Neural-network predictions for materials that may not exist (not calculations):

| compound | theory | remark | barrier height Φ_Bn [eV] |
|---|---|---|---|
| monolayer MoS2 on Re(10-10) | ML-r2SCAN+rVV10 with HSE06 band edges | this method failed a lab check | 0.7 |
| Y(0001)/ML WSe₂ contact | ML-r2SCAN+rVV10 with HSE06 band edges | this method failed a lab check | 0.7 |